Neural-network predictions for possibly hypothetical materials:

compound	symmetry	functional	remark	result
amorphous SiO2/HfO2 with an oxide layer of 75% Y and 25% Be	-	ML-r2SCAN	a learned potential made the glass; this method failed a lab check; the HfO2 is largely crystalline	threshold shift -0.30 V
IrPt₂Ni	P4/mmm	ML-r2SCAN	-	shear modulus 118 GPa
RuB2 on α-Ga2O3(0001)	-	ML-r2SCAN	-	interface energy 0.7 J/m²
amorphous SiO₂/HfO₂ gate stack with 75% Ti–25% Gd oxide dipole layer	-	ML-r2SCAN	a learned potential made the glass; this method failed a lab check; the HfO2 is largely crystalline	threshold shift -0.14 V
amorphous Ge47Te28Se25	-	ML-r2SCAN+rVV10	a learned potential made the glass	Young's modulus 28 GPa
WTaAlO₇	P2₁/c	ML-r2SCAN+rVV10	-	hole mass 4 m_e
Cu₄Fe	Immm	ML-r2SCAN	-	formation energy 0.1 eV/atom
amorphous Si₀.₈₆Y₀.₁₄O₁.₄₅₂N₀.₃₁₉	-	ML-r2SCAN	a learned potential made the glass	formation energy -2.6 eV/atom